Surrogate-model predictions

[ML-estimated HSE] orthorhombic HfO2 [Pca21], substitutional Ca on the Hf site next to substitutional B on the Hf site (remark: shallow levels aren't counted): transition level above valence band (-3/-4) = 5.79 eV